Surrogate-model predictions

Within ML-estimated HSE06, a complex of a germanium atom occupying a cerium site and antimony replacing a cerium atom in fluorite CeO2 (remark: shallow levels aren't counted) is found to have a +2/+1 thermodynamic level (from VBM) of 0.57 eV. Within ML-HSE06, the F interstitial as a nearest neighbour of Ge occupying one Al site in alpha-Al2O3 in R-3c (remark: shallow levels aren't counted) is found to have a transition level above valence band (0/-2) of 5.85 eV. Within ML-estimated HSE06, I on C's site next to interstitial Be in C in Fd-3m (remark: shallow levels aren't counted) is found to have a 0/-1 level, VBM-referenced of 4.5 eV. Ge on the Ga sublattice paired with a single Li interstitial at nearest-neighbour distance in wurtzite GaN was studied in ML-HSE06 (remark: shallow levels aren't counted), where its transition level for +2/0 relative to the VBM equals 3.19 eV. La at a site normally held by Zr immediately neighbouring substitutional W on the Zr site in Hf0.5Zr0.5O2 in hafnia's polar orthorhombic form, with Hf and Zr in alternate (001) planes was studied in ML-estimated HSE06 (remark: shallow levels aren't counted), where its ε(-1/-2) − E_V equals 4.88 eV. A complex of a Hf_B substitution and substitutional oxygen on the nitrogen sublattice in h-BN in P63/mmc was studied in ML-predicted HSE06 (remark: shallow levels aren't counted), where its position of the -1/-2 level above the VBM equals 5.32 eV. Within estimated HSE06, Cd at a Si site paired with a V_O vacancy in α-quartz SiO2 in P3221 (remark: shallow levels aren't counted) is found to have a thermodynamic charge transition level (-1/-2) from the valence band of 5.13 eV. Interstitial Li directly beside the N interstitial in monoclinic HfO2 was studied in estimated HSE06 (remark: shallow levels aren't counted), where its transition level above valence band (0/-2) equals 3.43 eV.